Machine-learned estimates follow: all values approximate what the named method would give, and none is a calculation or measurement. Some random noise has been added.

For interstitial vanadium at the interface of Ge (111) with an overlayer of TiGe2 (remark: an idealized interface), we find the ML-predicted r2SCAN segregation energy (minimum dopant energy over interface sites minus its energy within the semiconductor) to be -3.1 eV.
At the ML-predicted r2SCAN level, the segregation energy (dopant energy at the best interface site minus that inside the semiconductor) for a single Bi atom replacing Si sitting between the Cr3Si (A15) film and the SiGe (100) surface (remark: an idealized interface) is -1.4 eV.
Method: ML-predicted r2SCAN; property: segregation energy (minimum dopant energy over interface sites minus its energy within the semiconductor); structure: the B0.9Hf0.1O1.55/Si (100) heterointerface hosting Ni at an interstitial site (remark: an idealized interface; a learned potential made the glass); value: 0.1 eV.
We report the ML-predicted r2SCAN bulk-to-interface segregation energy for Mg at a site normally held by Si at the boundary between Si (111) and a film of NiGe (remark: an idealized interface) as about -2.7 eV.
The ML-predicted r2SCAN result for the segregation energy (final minus initial energy as the dopant leaves the semiconductor interior for the best interface site) of one P atom in place of a host Si atom placed at the V3Ge-on-SiGe (110) interface (remark: an idealized interface) is -1.23 eV.
Using ML-predicted r2SCAN, we find that the segregation energy (final minus initial energy as the dopant leaves the semiconductor interior for the best interface site) for interstitial Pt at the interface between NbC and Si (100) (remark: an idealized interface) is -2.7 eV.
In the ML-predicted r2SCAN description of an interface between PdGe (MnP type) and Ge (100) containing an interstitial F atom (remark: an idealized interface), the interfacial segregation energy is -1.08 eV.
ML-predicted r2SCAN best-site segregation energy for the TaYO4/Si (100) interface with the In-on-Si substitution (remark: an idealized interface; a learned potential made the glass): 0.1 eV.
With the ML-predicted r2SCAN functional, the best-site segregation energy for a substitutional Mg atom sitting between the Er5Si3 film and the Si (111) surface (remark: an idealized interface) works out to -2.8 eV.
